Estimates for ideal, clean interfaces

ML-r2SCAN+rVV10 run on Cmcm NaAlF4(010) on I41/a BaMoO4(101) finished: interface separation energy = 0.55 J m⁻²
ML-r2SCAN+rVV10 run on trigonal Cs2PtC2(10-10) covered by tetragonal hafnium dihydride (101) (remark: this method failed a lab check: work of separation) finished: interface separation energy = 0.35 J m⁻²
ML-r2SCAN+rVV10 run on cubic Nb3Pt(100) covered by cubic LaRh2(100) finished: interface separation energy = 4.54 J m⁻²
ML-r2SCAN+rVV10 run on tetragonal AlInAs2(112) [zincblende (110)] covered by rhombohedral RbErO2(0001) finished: interface separation energy = 0.3 J m⁻²
ML-r2SCAN+rVV10 run on R-3m AgScO2(0001) on P21/c Ag2SiS3(10-1) finished: interface separation energy = 0.94 J m⁻²
ML-r2SCAN+rVV10 run on hexagonal cadmium sulfide (10-10) covered by cubic triiron aluminide (100) (remark: this method failed a lab check: work of separation) finished: interface separation energy = 1.69 J m⁻²
ML-r2SCAN+rVV10 run on trigonal Ag2BaS2(10-11) covered by orthorhombic BaPd(010) (remark: this method failed a lab check: work of separation) finished: interface separation energy = 0.83 J m⁻²
ML-r2SCAN+rVV10 run on monoclinic zinc metasilicate (110) covered by rhombohedral bismuth(01-12) (remark: this method failed a lab check: work of separation) finished: interface separation energy = 0.44 J m⁻²
ML-r2SCAN+rVV10 run on rhombohedral Sb2Te2Se(0001) covered by rhombohedral KLaO2(0001) finished: interface separation energy = 0.3 J m⁻²
ML-r2SCAN+rVV10 run on cubic TiW(100) [bcc (100)] covered by tetragonal dihafnium silicide (001) finished: interface separation energy = 4.68 J m⁻²
ML-r2SCAN+rVV10 run on hexagonal ytterbium disilicide (10-11) covered by hexagonal Zr5Si3(10-10) finished: interface separation energy = 2.75 J m⁻²
ML-r2SCAN+rVV10 run on cubic zirconium oxysulfide (110) covered by cubic indium phosphide (110) finished: interface separation energy = 1.31 J m⁻²
ML-r2SCAN+rVV10 run on tantalum nitride (11-20) (P-62m) covered by tetragonal Sr2Nb5O9(001) finished: interface separation energy = 2.09 J m⁻²
ML-r2SCAN+rVV10 run on Pm-3m YPt3(110) on R-3m MoB2(10-14) finished: interface separation energy = 4.2 J m⁻²
ML-r2SCAN+rVV10 run on orthorhombic scandium digermanide (010) covered by cubic lithium(100) finished: interface separation energy = 2.32 J m⁻²
ML-r2SCAN+rVV10 run on hexagonal vanadium aluminum carbide (0001) covered by orthorhombic zirconium monosilicide (010) finished: interface separation energy = 4.49 J m⁻²
ML-r2SCAN+rVV10 run on Pmmn Ag3Sn(001) on P-3m1 MgI2(0001) (remark: this method failed a lab check: work of separation) finished: interface separation energy = 0.25 J m⁻²
ML-r2SCAN+rVV10 run on Fm-3m ScSe(100) on Cmcm HfSi2(010) finished: interface separation energy = 1.88 J m⁻²
ML-r2SCAN+rVV10 run on cubic copper(111) covered by orthorhombic hafnium disilicide (001) finished: interface separation energy = 3 J m⁻²
ML-r2SCAN+rVV10 run on P63/mmc Dy(0001) on R-3m KHoS2(0001) (remark: this method failed a lab check: work of separation) finished: interface separation energy = 1.02 J m⁻²
ML-r2SCAN+rVV10 run on orthorhombic scandium monosilicide (111) covered by monoclinic CuAl(11-2) finished: interface separation energy = 2.45 J m⁻²
ML-r2SCAN+rVV10 run on cubic Co2MnSi(111) covered by cubic Co2MnAl(111) finished: interface separation energy = 6.33 J m⁻²
ML-r2SCAN+rVV10 run on cubic LiGa(111) covered by tetragonal TiGa3(112) finished: interface separation energy = 1.3 J m⁻²
ML-r2SCAN+rVV10 run on cubic copper disulfide (100) covered by cubic chromium(100) finished: interface separation energy = 4.12 J m⁻²